ML-DFT-r2SCAN gives a LaTi3AlPt7(121) slab (space group Fmm2, No. 42) a work function of 4.10 eV. ML-DFT-r2SCAN gives the (21-31) surface of NbFe2 (space group P-3m1) a work function of 3.99 eV.